formula & case & method & dissolution energy from the elemental solute [eV] \\
\hline
alpha-tungsten & Mo as a dilute alloying solute & ML-r2SCAN meta-GGA & -0.11 \\